Machine-learning estimates, not calculations

Task: estimate the ML-estimated r2SCAN+rVV10 result for Im-3m W(110) on P21/c Ba2Bi2O5(100) (remark: this method failed a lab check: work of separation).
Answer: work of separation 1.78 J/m²

Q: What does ML-estimated r2SCAN+rVV10 give for Fm-3m Co2MnGa(110) on Fd-3m ZnGa2O4(100) (remark: this method failed a lab check: work of separation)?
A: The work of separation is 2.33 J/m².

Task: estimate the ML-estimated r2SCAN+rVV10 result for cubic TlBr(110) on a cubic GeTe(100) substrate.
Answer: work of separation 0.31 J/m²

Task: estimate the ML-estimated r2SCAN+rVV10 result for cubic Nb3Ge(100) on a tetragonal Nb3Si(100) substrate.
Answer: work of separation 4.87 J/m²

Q: What does ML-estimated r2SCAN+rVV10 give for the interface between Ce(001) and RuO2(110) (remark: this method has passed no lab check, and failed one on pairs that react)?
A: The work of separation is 5.4 J/m².

Q: What does ML-estimated r2SCAN+rVV10 give for cubic GaP(111)A on an antifluorite Na2O(111) substrate?
A: The work of separation is 1.26 J/m².

Task: estimate the ML-estimated r2SCAN+rVV10 result for Fm-3m YSb(100) on Pmmn Cu3Sn(001).
Answer: work of separation 1.13 J/m²

Task: estimate the ML-estimated r2SCAN+rVV10 result for fcc Pt(111) on a tetragonal AgLaOS(102) substrate (remark: this method failed a lab check: work of separation).
Answer: work of separation 1.7 J/m²